ML-r2SCAN gives Ca5MgTiZn8Rh2 (Immm) a universal elastic anisotropy (AU) of 0.77.